Surrogate-model predictions

Within surrogate HSE06 hybrid DFT, Ru_Ge–S_Ge in zinc-blende Si0.5Ge0.5 (alloy in an ordered configuration) is found to have a binding energy (positive = bound) for Ru_Ge^{×} + S_Ge^{×} -> (Ru_Ge-S_Ge)^{×} of 0.68 eV. W_Al–O_i in alpha-aluminium oxide (space group R-3c) was studied in surrogate HSE06 hybrid DFT (remark: shallow levels aren't counted), where its E(-/2-) - E_VBM equals 6.19 eV. Within ML-HSE06 hybrid DFT, Lu_C–O_C in 4H-silicon carbide (space group P6_3mc) is found to have a binding energy (positive = bound) for Fermi energy at the conduction band edge of 1.69 eV. Within surrogate HSE06 hybrid DFT, C_Hf–H_i in polar orthorhombic hafnium dioxide (space group Pca2_1) is found to have a binding energy (positive = bound) for C_Hf′′ + H_i′ -> (C_Hf-H_i)′′′ of 1.9 eV. The silicon–vacancy pair moving on the germanium sublattice in germanium (space group Fd-3m) (diamond-cubic, neutral) was studied in ML-estimated r2SCAN meta-GGA, where its migration barrier equals 1.01 eV. Fe_In–K_In in bixbyite indium sesquioxide (space group Ia-3) was studied in ML-HSE06 hybrid DFT (remark: shallow levels aren't counted), where its E(+/0) - E_VBM equals 0.54 eV. Pt_Si–Ni_i in c-silicon was studied in ML-predicted HSE06 hybrid DFT, where its binding energy (positive = bound) for Pt_Si^{•} + Ni_i^{×} -> (Pt_Si-Ni_i)^{•} equals 0.39 eV. Within estimated HSE06 hybrid DFT, Ga on O's site next to interstitial Cr in hexagonal La2O3 (space group P-3m1) (remark: shallow levels aren't counted) is found to have an E(-/2-) - E_VBM of 4.28 eV. Within ML-predicted HSE06 hybrid DFT, Ta on Hf's site next to Ti on Hf's site in HfZrO4 (space group Pc) (an ordered alloy) is found to have a binding energy (positive = bound) for neutral defects of 1.22 eV. The iodine–vacancy pair moving on the nitrogen sublattice in silicon nitride (space group P6_3/m) (β-phase, +3 charge state) was studied in surrogate r2SCAN meta-GGA, where its migration barrier equals 4.75 eV. Within ML-HSE06 hybrid DFT, O_Te–Cl_i in cubic cadmium telluride is found to have a binding energy (positive = bound) for O_Te^{×} + Cl_i^{•} -> (O_Te-Cl_i)^{•} of 0.52 eV. A defect pair of a sodium interstitial and a vanadium interstitial in rutile germanium oxide (space group P4_2/mnm) was studied in ML-predicted HSE06 hybrid DFT, where its binding energy (positive = bound) for Na_i^{•} + vanadium_i^{•} -> (Na_i-vanadium_i)^{••} equals 0.05 eV. Al_Si–Sc_Si in alpha-quartz silicon dioxide (space group P3_221) was studied in ML-HSE06 hybrid DFT, where its binding energy (positive = bound) for Al_Si′ + Sc_Si^{×} -> (Al_Si-Sc_Si)′ equals 0.63 eV. Within ML-estimated HSE06 hybrid DFT, Si_Ga–C_i in wurtzite gallium(III) nitride (space group P6_3mc) is found to have a binding energy (positive = bound) for Si_Ga^{•} + C_i^{•} -> (Si_Ga-C_i)^{••} of -0.35 eV. Within surrogate HSE06 hybrid DFT, Be on In's site next to a vacancy of Zn in InGaZnO4 (space group P2/m) (an ordered alloy) (remark: shallow levels aren't counted) is found to have an E(0/2-) - E_VBM of 1.53 eV. Within ML-predicted HSE06 hybrid DFT, Te_C–O_i in cubic diamond (carbon) is found to have a binding energy (positive = bound) for Te_C^{••} + O_i^{×} -> (Te_C-O_i)^{••} of 0.45 eV. Mg_Ga–Fe_i in β-gallia was studied in ML-predicted HSE06 hybrid DFT, where its binding energy (positive = bound) for Mg_Ga′ + Fe_i^{••} -> (Mg_Ga-Fe_i)^{•} equals 1.17 eV. Within estimated HSE06 hybrid DFT, Sn_Al–V_N in w-aluminum nitride (remark: shallow levels aren't counted) is found to have an E(0/-) - E_VBM of 4.55 eV. Lu_Ga–Ti_Ga in zinc-blende gallium(III) phosphide was studied in ML-estimated HSE06 hybrid DFT, where its binding energy (positive = bound) for neutral defects equals 0.11 eV. Within surrogate HSE06 hybrid DFT, Ca_Si–P_Si in sinoite (disilicon dinitride oxide) (remark: shallow levels aren't counted) is found to have an E(+/0) - E_VBM of 1.04 eV. Within ML-predicted HSE06 hybrid DFT, As_Sb–C_i in zinc-blende gallium antimonide (space group F-43m) is found to have a binding energy (positive = bound) for As_Sb^{×} + C_i^{×} -> (As_Sb-C_i)^{×} of 0.59 eV. Within estimated HSE06 hybrid DFT, As_Sr–In_Ti in tetragonal strontium titanium oxide (space group I4/mcm) (remark: shallow levels aren't counted) is found to have an E(2+/0) - E_VBM of 1.45 eV. Within estimated HSE06 hybrid DFT, Na_In–P_As in CuAu-type In0.5Ga0.5As (alloy in an ordered configuration) is found to have a binding energy (positive = bound) for Na_In^{×} + P_As^{×} -> (Na_In-P_As)^{×} of 0.36 eV. C_Zn–N_O in wurtzite zinc(II) oxide (space group P6_3mc) was studied in ML-HSE06 hybrid DFT (remark: shallow levels aren't counted), where its E_CBM - E(4+/+) equals 2.28 eV. Within estimated r2SCAN meta-GGA, Ga_i diffusion in yttrium trifluoride (space group Pnma) (orthorhombic, +3 charge state) is found to have a migration barrier of 1.58 eV. Cl_O–V_O in rutile (titania) was studied in ML-HSE06 hybrid DFT, where its binding energy (positive = bound) for Cl_O^{•} + V_O^{••} -> (Cl_O-V_O)^{•••} equals 0.26 eV. Al migration by the vacancy mechanism in InP (space group F-43m) (zinc-blende, on In's site, paired with a vacancy of In, charge -3) was studied in ML-estimated HSE06 hybrid DFT, where its migration barrier equals 2.27 eV. Within ML-predicted HSE06 hybrid DFT, B_Sn–Ca_Sn in rutile stannic oxide (space group P4_2/mnm) (remark: shallow levels aren't counted) is found to have an E(-/2-) - E_VBM of 1.65 eV. Within ML-predicted HSE06 hybrid DFT, B on Sc's site next to Si on Sc's site in cubic Sc2O3 (space group Ia-3) is found to have a binding energy (positive = bound) for B_Sc^{•} + Si_Sc^{•} -> (B_Sc-Si_Sc)^{••} of 0.61 eV. Within estimated HSE06 hybrid DFT, In_La–Ti_Al in rhombohedral lanthanum aluminum oxide is found to have a binding energy (positive = bound) for In_La^{•} + Ti_Al^{•} -> (In_La-Ti_Al)^{••} of -0.01 eV.